# Learned estimates of DFT results

| Compound | Symmetry | Theory | ε″ (interband, 2 eV) |
|---|---|---|---|
| YMg10Ni2 | Fmmm | ML-r²SCAN | 19.5 |